These calculated values have been blurred a little, so none is exact

compound, space group, system, theory, remark, result
rhombohedral LAO, R3̄c, (Sr_La + V_La) complex, approximate HSE06, Sr_La–v_La(0) has rearranged away from the named sites; the host may rearrange around Sr_La–v_La(0), binding energy (positive if they attract) (between neutral defects) 1.32 eV
HfSiO4, I41/amd, Al on Si's site next to a vacancy of O, approximate HSE06, -, binding energy (positive if they attract) (Al_Si(-1) + v_O(-2) → Al_Si–v_O(-3)) -1.55 eV
IGZO (InGaZnO₄), P2/m, "(Sn_Ga + V_Ga) complex, an ordered alloy", approximate HSE06, the host may rearrange around v_Ga(0); v_Ga can rearrange into a lower defect, binding energy (positive if they attract) (between neutral defects) 1.98 eV
beta-gallium(III) oxide, C2/m, (Fe_Ga + Sn_Ga) complex, approximate HSE06, -, binding energy (positive if they attract) (Fermi level at mid-gap) 0.23 eV
m-hafnia, -, (Ti_Hf + Nᵢ) complex, approximate HSE06, Ti_Hf–N_i can rearrange into a lower defect; N_i can rearrange into a lower defect, binding energy (positive if they attract) (Ti_Hf(0) + N_i(-1) → Ti_Hf–N_i(-1)) 0.01 eV
silicon (Si), -, (Au_Si + P_Si) complex, approximate HSE06, -, binding energy (positive if they attract) (Au_Si(-1) + P_Si(+1) → Au_Si–P_Si(0)) 1.12 eV
wurtzite GaN, P63mc, C on Ga's site next to interstitial N, approximate HSE06, -, binding energy (positive if they attract) (between neutral defects) 4.46 eV
monoclinic zirconium dioxide, -, (Cl_O + Sc_Zr) complex, approximate HSE06, the host may rearrange around Cl_O(+3), binding energy (positive if they attract) (Cl_O(+3) + Sc_Zr(-1) → Cl_O–Sc_Zr(+2)) 1.66 eV